Output of a DFT surrogate for materials that may not exist (not calculations).

Calculations on the H interstitial (H_{i}) in SbAsO3 (P2_1/c, monoclinic) with ML-DD-RSH-CAM (remark: further charges may be stable) yield a (0/−1) thermodynamic transition level above the valence band edge of 3.97 eV.

Calculations on a (11-24)-oriented surface of Mo5Si3C (P6_3/mcm, hexagonal) with ML-RPBE yield a H adsorption energy (RPBE) of -0.56 eV.

With ML-r2SCAN+rVV10, we obtain for monolayer GeSe supported on Sn(101) an energy per unit area to separate the interface into unrelaxed slabs of 0.51 J m⁻².

Calculations on Li solute in Rh at 400 K with ML-r²SCAN yield a free energy of grain boundary segregation of -0.31 eV.

With ML-r2SCAN+rVV10, we obtain for amorphous C58Zr27H15 at 2.412 g/cm³ (remark: a learned potential made the glass) a modulus of elasticity of 212 GPa.

Calculations on Dy3AlBi6O15 (Pm, monoclinic) with ML-r²SCAN yield a mean κ_lat at 300 K with no phonon–isotope scattering (r2SCAN phonon BTE) of 1.68 W/mK.

Calculations on amorphous As–Sb–Te (24 at.% As, 14 at.% Sb and 62 at.% Te) with ML-r2SCAN+rVV10 (remark: a learned potential made the glass) yield a ρ of 5.62 g/cm3.

With ML-r2SCAN+rVV10 with HSE06 band edges, we obtain for N incorporated on the Te sublattice (NTe) in InSiTe3 (P-31m, trigonal) (at the allowed chemical potentials that minimize its formation energy) (remark: further charges may be stable) a midgap formation energy of 3.49 eV.

Calculations on Hg3Mo8Se16 (P-3m1, trigonal) with ML-r2SCAN and r2SCAN+rVV10 yield a high-frequency relative permittivity of 12.8.

Calculations on a (131)-oriented surface of BaBi2(SO4)4 (C2/m, monoclinic) (from the bulk band edges) with ML-r²SCAN yield an IP of 7.89 eV.

With ML-r²SCAN, we obtain for Ta and Ca on each other's sites in CaTaN2 (Fd-3m) (charge: 0) an energy cost of swapping two nearby atoms of 1.00 eV.

With ML-HSE, we obtain for Hg10FeMo4O20 (I4/m, tetragonal) a predicted band gap Eg of 0.90 eV.

Calculations on CsSr6Ir6Pt2Te2 (P-4m2) with ML-r²SCAN yield a shear modulus μ of 30.2 GPa.

With ML-r2SCAN+rVV10 with HSE06 band edges, we obtain for Ru(0001) on Ti-ended PbTiO3(100) (tetragonal perovskite structure) a φBn of 0.77 eV.

Calculations on amorphous Zr70Ti22Ba8 oxide with ML-r2SCAN+rVV10 (remark: a learned potential made the glass) yield a modulus of elasticity of 122 GPa.

With ML-r²SCAN, we obtain for TiRh2P12 (C2/c, monoclinic) a B0 of 134 GPa.